Estimated by a model fitted to DFT

compound  space group  case  method  result
wurtzite AlN  -  C atom occupying an Al site paired with a Mg atom occupying an Al site  ML-HSE06  pair binding energy at total charge -4 -0.96 eV
α-Al2O3  R-3c  vacancy of O next to interstitial Fe  ML-predicted HSE06  reaction energy gain for v_O(0) + Fe_i(0) → v_O–Fe_i(0) 1.22 eV
zinc-blende ZnSe  -  F_Se-V_Zn complex  surrogate HSE06  charge-neutral pair binding energy 3.02 eV
silicon  -  silicon vacancy paired with interstitial sodium  ML-estimated HSE06  complex binding energy for total charge +1 0.53 eV
4H-SiC  -  Pd at a site normally held by C as a nearest neighbour of an extra N atom between lattice sites  ML-predicted HSE06  binding energy (positive if they attract) (between neutral defects) 1.48 eV
monoclinic HfO2  P21/c  single N atom replacing O as a nearest neighbour of one Li atom in place of a host Hf atom  ML-HSE06  binding energy for Li_Hf(-1) + N_O(+1) → Li_Hf–N_O(0) 3.47 eV
monoclinic Ga2O3  -  Be occupying one Ga site next to Sr on the Ga sublattice  estimated HSE06  fixed-charge binding energy for Be_Ga(0) + Sr_Ga(+1) → Be_Ga–Sr_Ga(+1) 1.4 eV
cubic Sc2O3  -  complex of substitutional Mg on the Sc sublattice and a P atom occupying an O site  ML-estimated HSE06  defect-pair binding energy for Mg_Sc(-1) + P_O(+5) → Mg_Sc–P_O(+4) 2.53 eV
hexagonal GaN  -  complex of Ge on the Ga sublattice and the Ni_i defect at nearest-neighbour separation  ML-HSE06  association energy for Ge_Ga(+1) + Ni_i(+1) → Ge_Ga–Ni_i(+2) -0.61 eV
MgO  Fm-3m  extra Mn atom between lattice sites immediately neighbouring B at a site normally held by Mg  ML-estimated HSE06  fixed-charge binding energy for B_Mg(+1) + Mn_i(0) → B_Mg–Mn_i(+1) 2.03 eV
β-Si3N4  -  nearest-neighbour configuration of Ti at a site normally held by Si and one Sr atom in place of a host Si atom  ML-predicted HSE06  binding energy (positive if they attract) (Sr_Si(0) + Ti_Si(0) → Sr_Si–Ti_Si(0)) 0.68 eV
Si2N2O  Cmc21  Ba on Si's site next to P on Si's site  surrogate HSE06  pair binding energy (Ba_Si(+1) + P_Si(+1) → Ba_Si–P_Si(+2)) 0.32 eV
HfZrO4  Pc  1NN complex of an extra H atom between lattice sites with a single F interstitial, an ordered alloy  surrogate HSE06  equilibrium binding energy at mid-gap 0.51 eV
sphalerite (ZnS)  -  Cl in place of one S atom beside Cl replacing a S atom  surrogate HSE06  binding energy (positive if they attract) (Fermi level at mid-gap) -0.31 eV
wurtzite BeO  -  In_Be-C_i pair  surrogate HSE06  E_B (neutral) 3.49 eV
hafnon (HfSiO4)  -  Sr_Hf-Be_i pair  ML-estimated HSE06  complex binding energy with E_F at mid-gap 2.21 eV